In place of calculations or measurements, all entries below give a machine-learned model's estimate of what the named method would yield. Some random noise has been added.

Note on Co(0001) on ZrO₂(1̄11) (baddeleyite type) with 1.4e15 Cr atoms per square centimetre between them (remark: this method failed a lab check: a work of adhesion's change between two substrates): work of separation with ML-estimated r2SCAN+rVV10 is 2.0 J m-2.
System: tungsten carbide-type MoC(101̄0) covered first with B at 12.2 atoms per nm² and then with RuAl(110) (remark: not checked against measurements); functional: ML-estimated r2SCAN meta-GGA; relaxed work of separation (cost per unit area of detaching the film, with the impurity on the more favourable face): about 3.10 J m-2.
For sinoite-type Si₂N₂O(110) covered first with F at 0.39 monolayer coverage and then with TiN(001) (remark: this method failed its lab check), we find the ML-estimated r2SCAN+rVV10 work of separation (relaxed separated slabs minus the joined interface, per unit area, with the impurity on its preferred side) to be 1.4 J m-2.
At the ML-estimated r2SCAN+rVV10 level, the relaxed separation energy per unit area for the In(101)/Al₂O₃(100) (β-gallia type) boundary decorated with 5.4 B atoms per square nanometre (remark: this method failed a lab check: a work of adhesion's change between two substrates) is 0.3 J m-2.
ML-estimated r2SCAN meta-GGA predicts the work of separation after relaxation for the Mg(0001)/Hf-terminated orthorhombic perovskite-type SrHfO₃(101) stack with 3.8 atoms/nm² of B between the layers (remark: not checked against measurements) to be 0.7 J m-2.
For the work of separation of Ru(0001) bonded to Hf-terminated aluminium diboride-type HfB₂(0001) with an amount of C equivalent to 0.89 ML in between (remark: not checked against measurements), ML-estimated r2SCAN meta-GGA yields 3.5 J m-2.
The table lists the ML-estimated r2SCAN meta-GGA relaxed work of separation for the Tl(0001)/V-terminated aluminium diboride-type VB₂(0001) boundary decorated with 4.3 atoms of B per square nanometre (remark: not checked against measurements) as about 1.9 J m-2.
The entry for TiSi₂(010) (C54 type) coated with Ru(0001), with N at a dose of 1.4e15 cm^-2 at the boundary (remark: this method has passed no lab check, and failed one on pairs that react) records the ML-estimated r2SCAN+rVV10 relaxed separation energy per unit area as 1.76 J m-2.
The ML-estimated r2SCAN+rVV10 functional places the work of adhesion (energy per area to part the interface into relaxed surfaces, leaving the impurity where the energy is lower) for the Os(0001)/HfO₂(101) (tetragonal zirconia type) interface after the addition of N at a dose of 1.3e15 cm^-2 (remark: this method failed a lab check: a work of adhesion's change between two substrates) at about 0.4 J m-2.
